Surrogate-model predictions

1. F-43m InP(111)B on P-421m BaS3(100): ML-estimated r²SCAN+rVV10 interfacial work of separation 1.3 J/m2